# Properties predicted by machine learning for possibly hypothetical materials (not calculations)

## cubic Ba<sub>2</sub>Ge(111) slab (Fm-3m, cubic)
ML-r²SCAN results
E<sub>vac</sub> − E<sub>VBM</sub>: 1.94 eV

## CdS(0001)/ZrAl<sub>3</sub> interface
ML-r²SCAN results
interfacial energy: 0.16 J/m^2

## monoclinic YSb<sub>7</sub>S<sub>12</sub> (C2/m, monoclinic), point defect Y<sub>i</sub>
ML-HSE06 results
remark: further charges may be stable
charge-state transition level (+/0) referenced to the VBM: 1.54 eV

## ZrSiTe/GaTe monolayer
ML-r²SCAN+rVV10 results
unrelaxed W<sub>sep</sub>: 0.24 J/m^2

## PbMoO4 (P-1), (210) surface, from the bulk band edges
ML-r²SCAN results
E<sub>vac</sub> − E<sub>VBM</sub>: 6.92 eV

## orthorhombic Rb<sub>2</sub>SrLaHgSbAs<sub>2</sub> (Imm2, orthorhombic)
ML-r²SCAN results
shear elastic modulus: 16.4 GPa

## amorphous Sb64Sr36 oxide
ML-r²SCAN with HSE06's shift results
remark: a learned potential made the glass; this method failed a lab check
predicted optical gap E<sub>opt</sub> from Tauc extrapolation: 3.45 eV

## triclinic SrCaCoO<sub>4</sub> (P-1, triclinic)
ML-r²SCAN+U results
hole effective mass: 12.6 m_e

## cubic antiperovskite Mg<sub>3</sub>PN
ML-r²SCAN+rVV10 results
predicted E<sub>g</sub>: 2.24 eV

## Ag4Ga3 (Im-3m)
ML-r²SCAN results
predicted E<sub>g</sub>: 0.00 eV

## rhombohedral YRhIn (R3, rhombohedral)
ML-r²SCAN results
plasma frequency: 2.35 eV

## WN(10-10) contact to hexagonal CdS(10-10)
ML-r²SCAN+rVV10 with HSE06 band edges results
remark: this method failed a lab check
barrier height Φ<sub>Bn</sub>: 0.65 eV

## tetragonal Sr<sub>24</sub>BeI<sub>2</sub>O<sub>33</sub> (P4<sub>2</sub>22, tetragonal)
ML-r²SCAN results
optical permittivity ε<sub>opt</sub>: 3.32

## MgSc2MnFeO6 (P1)
ML-r²SCAN+U results
shear elastic modulus: 69 GPa

## amorphous Si<sub>30.1</sub>Y<sub>8.5</sub>O<sub>38.7</sub>N<sub>22.7</sub>
ML-r²SCAN results
remark: a learned potential made the glass
formation energy: -2.34 eV/atom

## junction between Si<sub>0.40625</sub>Ge<sub>0.5</sub>Sn<sub>0.09375</sub> and Si<sub>0.40625</sub>Ge<sub>0.59375</sub>, strained to Si<sub>0.25</sub>Ge<sub>0.75</sub> (001)
ML-HSE06+SOC results
remark: this method failed a lab check
CBO (second layer relative to the first layer): -0.09 eV

## Na(110)/scheelite-structured CaWO<sub>4</sub>(112)
ML-r²SCAN+rVV10 results
remark: this method failed a lab check
work of interfacial separation per unit area: 0.57 J/m^2

## orthorhombic Sr<sub>8</sub>Cu<sub>3</sub>In<sub>4</sub>N<sub>5</sub> (Immm, orthorhombic), point defect V<sub>Sr</sub><sup>×</sup>, Sr-rich limit
ML-r²SCAN results
energy of formation: 2.84 eV

## triclinic Ba<sub>2</sub>Cu<sub>7</sub>O<sub>18</sub> (P-1, triclinic)
ML-HSE06 results
predicted E<sub>g</sub>: 0.89 eV

## Mn5TeSe4 (I4), (100) surface, from the bulk band edges
ML-r²SCAN+rVV10 results
E<sub>vac</sub> − E<sub>VBM</sub>: 4.83 eV

## hexagonal Fe<sub>3</sub>NiGe<sub>4</sub>B<sub>4</sub>(11-21) slab (P6/mmm, hexagonal)
ML-RPBE results
RPBE adsorption energy of O: -0.54 eV

## Rb3Li3Bi2 (Fm-3m)
ML-r²SCAN+rVV10 results
compression modulus: 15.4 GPa

## tetragonal BaMg<sub>9</sub>Rh<sub>2</sub> (I4<sub>1</sub>/amd, tetragonal)
ML-r²SCAN results
formation energy per atom: -0.22 eV/atom

## orthorhombic SrBaGa<sub>4</sub>O<sub>8</sub> (Imm2, orthorhombic)
ML-r²SCAN results
compression modulus: 86 GPa

## monoclinic Si<sub>16</sub>SeS<sub>31</sub> (C2, monoclinic), point defect V<sub>S</sub>
ML-HSE06 results
remark: further charges may be stable
charge-state transition level (+/0) referenced to the VBM: 0.67 eV

## diamond(100)/CuAl interface
ML-r²SCAN with HSE06 band edges results
remark: this method failed a lab check
barrier height Φ<sub>Bn</sub>: 4.65 eV

## rhombohedral BaHfS<sub>3</sub> (R-3c, rhombohedral), point defect Zn<sub>i</sub>, at the allowed chemical potentials that minimize its formation energy
ML-r²SCAN with HSE06 band edges results
remark: further charges may be stable
formation energy (E<sub>F</sub> = E<sub>g</sub>/2): 0.08 eV

## CuAlS2 (P-4m2), Mg on Al's site
an ML model of the study of a defect (r²SCAN+rVV10, against HSE06's band edges) results
remark: further charges may be stable
defect formation energy (DFE) with E<sub>F</sub> at the center of the band gap, under defect-favoring growth conditions: -0.29 eV

## hexagonal Sc<sub>6</sub>BBi<sub>2</sub>(10-10) slab (P-62m, hexagonal)
ML-r²SCAN results
E<sub>surf</sub>: 0.93 J/m^2

## Ru(0001)/GeSe monolayer
ML-r²SCAN+rVV10 with HSE06 band edges results
remark: this method failed a lab check
barrier height Φ<sub>Bn</sub>: 0.81 eV

## Cs(110) contact to Ba<sub>2</sub>ZnN<sub>2</sub>(110), lattice match 4
ML-r²SCAN+rVV10 with HSE06 band edges results
remark: this method failed a lab check
barrier height Φ<sub>Bn</sub>: -0.07 eV

## tetragonal CuGaS<sub>2</sub>(100) slab (P4<sub>1</sub>2<sub>1</sub>2, tetragonal)
ML-r²SCAN+rVV10 results
E<sub>surf</sub>: 0.59 J/m^2